- hexagonal platinum monobismuthide (PtBi) (P6_3/mmc), (20-21) surface plane: an ML model of the study of adsorption in HSE06+D4 (starting from r2SCAN's structures) ΔE_ads of H (HSE06-D4) -0.3 eV
- amorphous P29Te71: ML-r2SCAN+rVV10 (remark: a learned potential made the glass) Young's modulus 20 GPa
- tetragonal ZrTi2Pt4Sb4 (I-42m): ML-DFT (r2SCAN) static dielectric constant 21
- trigonal Mg2ZnO3 (P-3m1), lithium-on-zinc substitution (LiZn): ML-r2SCAN with HSE06 band edges (remark: further charges may be stable) trap level E_t − E_v (-1/0) 0.8 eV